Rough figures, taken from calculations and perturbed at random.

With approximate r2SCAN+rVV10, the ideal work of separation for an IrO2(110)/Ge(100) junction (remark: this method failed a lab check: work of separation) is about 2.63 J m-2.
The predicted ideal work of separation for I4/mmm NbPd3(101) on Cmcm CaPtO3(010) (remark: this method failed a lab check: work of separation), using approximate r2SCAN+rVV10, is 5.58 J m-2.
Approximate r2SCAN+rVV10 ideal work of separation for In(101)/N-terminated Ta2N(11−21): 1.1 J m-2.
For an Ag(110)/Nb3S4(10-10) junction, the approximate r2SCAN+rVV10 ideal work of separation is about 1.2 J m-2.
We report the approximate r2SCAN+rVV10 ideal work of separation for Cu3Au(111)/TiO2-terminated SrTiO3(001) (remark: this method failed a lab check: a work of adhesion's change between two substrates) as about 1.2 J m-2.
Turning to a Sr2NBr(10-14)/AgAlO2(10-10) junction, the approximate r2SCAN+rVV10 ideal work of separation amounts to about 0.70 J m-2.
Turning to a CuAl2(101)/Ca2Ge(100) junction (remark: this method failed a lab check: work of separation), the approximate r2SCAN+rVV10 ideal work of separation amounts to about 1.30 J m-2.
For a system consisting of a Sb2Se3(100)/AlP(100) junction, the approximate r2SCAN+rVV10 ideal work of separation is 0.47 J m-2.
Turning to a SrNb4O6(001)/TiS3(001) junction (remark: this method failed a lab check: work of separation), the approximate r2SCAN+rVV10 ideal work of separation amounts to 1.05 J m-2.
The approximate r2SCAN+rVV10 prediction for the ideal work of separation of R-3m Bi3Se4(0001) on R-3m Bi(0001) is 1.00 J m-2.
Within the approximate r2SCAN+rVV10 approximation, the ideal work of separation for P-1 In4Sn3O12(001) on Pnma BaBr2(001) takes the value about 0.44 J m-2.
Approximate r2SCAN+rVV10 | P63/mmc Cr2AlC(0001) on Fm-3m PbSe(111) (remark: this method failed a lab check: work of separation) | ideal work of separation | about 2.70 J m-2
Evaluating the ideal work of separation for F-43m NiMnSb(111) on P63/mmc WS2(0001) (remark: this method failed a lab check: work of separation) with approximate r2SCAN+rVV10 gives about 1.55 J m-2.
Approximate r2SCAN+rVV10 predicts the ideal work of separation for Fddd SrN6(001) on Cmcm SnSe(010) to be about 0.70 J m-2.
